Estimated by a model fitted to DFT

hexagonal NiSb(10-11) deposited on tetragonal Mo<sub>2</sub>B(001)
functional: ML-estimated r2SCAN+rVV10
work per unit area to separate the interface into two free surfaces: 3.64 J/m²

olivine-structured BeAl<sub>2</sub>O<sub>4</sub>(100) with a Pt(111) overlayer
functional: ML-estimated r2SCAN+rVV10
remark: this method failed a lab check: a work of adhesion's change between two substrates
reversible work per unit area to separate the interface into two free surfaces: 1.54 J/m²

Tl(0001) on ZrSi(111) (FeB structure)
functional: ML-estimated r2SCAN+rVV10
remark: this method has passed no lab check, and failed one on pairs that react
reversible work per unit area to separate the interface into two free surfaces: 1.38 J/m²

Pm-3n Nb3Au(110) on Immm V3B4(001)
functional: ML-estimated r2SCAN+rVV10
work per unit area to separate the interface into two free surfaces: 5.16 J/m²

P6/mmm NbAu2(11-20) on Pna21 CdP2(100)
functional: ML-estimated r2SCAN+rVV10
remark: this method failed a lab check: work of separation
work per unit area to separate the interface into two free surfaces: 1.55 J/m²

cubic TbHg(100) deposited on tetragonal Nb<sub>5</sub>Si<sub>3</sub>(110)
functional: ML-estimated r2SCAN+rVV10
work per unit area to separate the interface into two free surfaces: 3.13 J/m²

cubic LaNi<sub>2</sub>(111) deposited on cubic HoTl(111)
functional: ML-estimated r2SCAN+rVV10
work per unit area to separate the interface into two free surfaces: 2.6 J/m²

Pnma GeS(100) on R-3m RbLuO2(0001)
functional: ML-estimated r2SCAN+rVV10
work per unit area to separate the interface into two free surfaces: 0.3 J/m²

tugarinovite-structured MoO<sub>2</sub>(100) with an Ir(111) overlayer
functional: ML-estimated r2SCAN+rVV10
remark: this method has passed no lab check, and failed one on pairs that react
reversible work per unit area to separate the interface into two free surfaces: 1.83 J/m²

orthorhombic LaGaO<sub>3</sub>(100) deposited on cubic GaN(110)
functional: ML-estimated r2SCAN+rVV10
work per unit area to separate the interface into two free surfaces: 2.45 J/m²

orthorhombic Nb<sub>3</sub>B<sub>4</sub>(001) deposited on cubic LuMg(111)
functional: ML-estimated r2SCAN+rVV10
work per unit area to separate the interface into two free surfaces: 3.23 J/m²

rhombohedral Ni<sub>3</sub>Se<sub>2</sub>(10-11) deposited on cubic ZnGa<sub>2</sub>O<sub>4</sub>(100)
functional: ML-estimated r2SCAN+rVV10
remark: this method failed a lab check: work of separation
work per unit area to separate the interface into two free surfaces: 1.24 J/m²

orthorhombic KNbO<sub>3</sub>(010) deposited on zinc-blende BeTe(110)
functional: ML-estimated r2SCAN+rVV10
work per unit area to separate the interface into two free surfaces: 1.33 J/m²

Fm-3m Cu(100) on I41/amd CaCrO4(110)
functional: ML-estimated r2SCAN+rVV10
remark: this method failed a lab check: work of separation
work per unit area to separate the interface into two free surfaces: 0.9 J/m²

I4/mmm ZrH2(112) on P63/mmc Zr2InN(0001)
functional: ML-estimated r2SCAN+rVV10
work per unit area to separate the interface into two free surfaces: 2.45 J/m²

bcc V(110) deposited on tetragonal GeO<sub>2</sub>(110)
functional: ML-estimated r2SCAN+rVV10
remark: this method failed a lab check: work of separation
work per unit area to separate the interface into two free surfaces: 3.28 J/m²

P63/mcm Hf5Si3(0001) on I4122 CdAs2(100)
functional: ML-estimated r2SCAN+rVV10
remark: this method failed a lab check: work of separation
work per unit area to separate the interface into two free surfaces: 2.97 J/m²

P21/c Pd7Se2(001) on R-3m NaErS2(10-14)
functional: ML-estimated r2SCAN+rVV10
remark: this method failed a lab check: work of separation
work per unit area to separate the interface into two free surfaces: 1.15 J/m²

trigonal Ni<sub>2</sub>In<sub>3</sub>(10-10) deposited on β′-NbRu(111)
functional: ML-estimated r2SCAN+rVV10
work per unit area to separate the interface into two free surfaces: 3.63 J/m²

orthorhombic NiSi(001) deposited on orthorhombic TaNi<sub>3</sub>(100)
functional: ML-estimated r2SCAN+rVV10
work per unit area to separate the interface into two free surfaces: 4.13 J/m²

Pmmn Cu3Sn(100) on I41/amd Sn(110)
functional: ML-estimated r2SCAN+rVV10
work per unit area to separate the interface into two free surfaces: 1.49 J/m²

fcc Cu(110) deposited on orthorhombic BaSiN<sub>2</sub>(010)
functional: ML-estimated r2SCAN+rVV10
remark: this method failed a lab check: work of separation
work per unit area to separate the interface into two free surfaces: 0.6 J/m²

MAX-phase Zr<sub>2</sub>InN(0001) deposited on rhombohedral MoB<sub>2</sub>(10-14)
functional: ML-estimated r2SCAN+rVV10
work per unit area to separate the interface into two free surfaces: 4.55 J/m²

P63/mmc Mg(10-11) on Pm-3m NiAl(110)
functional: ML-estimated r2SCAN+rVV10
work per unit area to separate the interface into two free surfaces: 2 J/m²